Approximate values: calculated results with some random noise added.

Density functional theory with approximate HSE06 puts the binding energy of the complex for neutral defects (positive if bound) for a N-site vacancy next to S substituting for N in wurtzite AlN (P6_3mc) at 1.51 eV.
Density functional theory with approximate HSE06 puts the binding energy of the complex for neutral defects (positive if bound) for N substituting for O next to Al substituting for Hf in monoclinic HfO2 at about 1.66 eV.
The approximate HSE06 prediction for the binding energy of the complex for neutral defects (positive if bound) of S substituting for O next to C substituting for O in beta-Ga2O3 (C2/m) is 1.40 eV.
In approximate HSE06, the binding energy of the complex for neutral defects (positive if bound) associated with interstitial H next to F substituting for O in B4 ZnO is -0.13 eV.
Density functional theory with approximate HSE06 puts the binding energy of the complex for neutral defects (positive if bound) for P substituting for N next to Ge substituting for Ga in hexagonal GaN at -0.15 eV.
